Estimated by a model fitted to DFT

According to estimated r2SCAN+rVV10, a HoHg (110)/BaO2 (001) junction (remark: this method failed a lab check: work of separation) has a work of separation of 3.52 J/m².